Surrogate-model predictions

With estimated r2SCAN+rVV10, we obtain for PtP2(110) covered by trigonal Si3N4(10-10) a work of separation of 1.92 J/m^2.

Calculations on NaF(100) covered by hexagonal La(0001) with estimated r2SCAN+rVV10 (remark: this method failed a lab check: work of separation) yield a work of separation of 0.46 J/m^2.

With estimated r2SCAN+rVV10, we obtain for Li3Sb(110) covered by ZrSe3(001) a work of separation of 0.64 J/m^2.

With estimated r2SCAN+rVV10, we obtain for Ta2C(0001) covered by Ni(111) a work of separation of 5.53 J/m^2.

Calculations on RuP2(010) covered by Cs2S3(110) with estimated r2SCAN+rVV10 yield a work of separation of 0.52 J/m^2.

With estimated r2SCAN+rVV10, we obtain for CaSb2O6(11-20) covered by Ta2C(10-10) (remark: this method failed a lab check: work of separation) a work of separation of 5.2 J/m^2.

Calculations on Ca4Bi2O(001) covered by Nb3Se4(10-10) with estimated r2SCAN+rVV10 (remark: this method failed a lab check: work of separation) yield a work of separation of 0.96 J/m^2.

Calculations on Pm-3n V3Sn(110) on P-3m1 Ti2O(10-10) with estimated r2SCAN+rVV10 yield a work of separation of 5.06 J/m^2.

With estimated r2SCAN+rVV10, we obtain for a La(111)/andalusite-structured Al2SiO5(001) stack (remark: this method failed a lab check: a work of adhesion's change between two substrates) a work of separation of 1.78 J/m^2.

Calculations on Li2Te(111) covered by Ge(111) with estimated r2SCAN+rVV10 yield a work of separation of 0.65 J/m^2.

With estimated r2SCAN+rVV10, we obtain for AgGaS2(103) covered by SrHg(110) (remark: this method failed a lab check: work of separation) a work of separation of 1.68 J/m^2.

Calculations on rhombohedral CuAlO2(01-12) covered by CdTe(100) with estimated r2SCAN+rVV10 yield a work of separation of 0.41 J/m^2.

Calculations on PdHg(101) covered by Ru(0001) with estimated r2SCAN+rVV10 yield a work of separation of 3 J/m^2.

With estimated r2SCAN+rVV10, we obtain for Na3P(0001) covered by Ru(0001) (remark: this method failed a lab check: work of separation) a work of separation of 1.44 J/m^2.

Calculations on P63/mmc InSe(0001) on Fm-3m RaF2(111) with estimated r2SCAN+rVV10 yield a work of separation of 0.8 J/m^2.

With estimated r2SCAN+rVV10, we obtain for LaRh2(111) covered by Pd13Te3(111) a work of separation of 3.68 J/m^2.

Calculations on F-43m InP(111)B on R-3m Cs2O(0001) with estimated r2SCAN+rVV10 yield a work of separation of 0.39 J/m^2.

Calculations on Ar(100) covered by YbPd(110) with estimated r2SCAN+rVV10 (remark: this method failed a lab check: work of separation) yield a work of separation of 0.18 J/m^2.

Calculations on MoN(10-10) covered by LaCd(110) with estimated r2SCAN+rVV10 yield a work of separation of 2.93 J/m^2.

Calculations on Co2MnSi(211) covered by CuAl(10-1) with estimated r2SCAN+rVV10 yield a work of separation of 3.91 J/m^2.

With estimated r2SCAN+rVV10, we obtain for Ba2Bi2O5(10-1) covered by SrSn(010) (remark: this method failed a lab check: work of separation) a work of separation of 0.83 J/m^2.

With estimated r2SCAN+rVV10, we obtain for hexagonal MoS2(0001) covered by MoC(11-20) (remark: this method failed a lab check: work of separation) a work of separation of 1.02 J/m^2.

With estimated r2SCAN+rVV10, we obtain for NdSe(100) covered by Cu6Sn5(110) a work of separation of 1.42 J/m^2.

Calculations on Ge2ON2(110) covered by rhombohedral MoS2(0001) with estimated r2SCAN+rVV10 yield a work of separation of 0.37 J/m^2.

With estimated r2SCAN+rVV10, we obtain for Cu2CdGeTe4(103) covered by Y2BiO2(001) (remark: this method failed a lab check: work of separation) a work of separation of 2.39 J/m^2.

Calculations on a Hf(0001)/rutile-structured SnO2(110) stack with estimated r2SCAN+rVV10 (remark: this method failed a lab check: a work of adhesion's change between two substrates) yield a work of separation of 4.69 J/m^2.

With estimated r2SCAN+rVV10, we obtain for Cd(0001) on MgSiN2(100) (β-NaFeO2 structure) (remark: this method failed its lab check) a work of separation of 1.03 J/m^2.

With estimated r2SCAN+rVV10, we obtain for Pbam Y4C5(100) on Pnma CuSbS2(001) (remark: this method failed a lab check: work of separation) a work of separation of 1.53 J/m^2.

Calculations on NbSe3(001) covered by Ta(100) with estimated r2SCAN+rVV10 yield a work of separation of 3.18 J/m^2.

With estimated r2SCAN+rVV10, we obtain for LiZn(111) covered by PrMg(100) a work of separation of 1.35 J/m^2.

Calculations on LaNbO4(010) covered by Tm(10-10) with estimated r2SCAN+rVV10 (remark: this method failed a lab check: work of separation) yield a work of separation of 1.91 J/m^2.

Calculations on La2O2S(0001) covered by RuAl(100) with estimated r2SCAN+rVV10 (remark: this method failed a lab check: work of separation) yield a work of separation of 1.89 J/m^2.